These calculated values have been blurred a little, so none is exact

| compound | space group | system | method | result |
|---|---|---|---|---|
| La2O3 | P-3m1 | nitrogen migration by the interstitial mechanism, hexagonal, charge -3 | approximate r2SCAN | activation energy for migration (within the (0 0 1) plane) 1.37 eV |
| ZB InP | - | complex of a Mg_In substitution and Zn substituting for In | approximate HSE06 | binding energy in the neutral charge state 0.28 eV |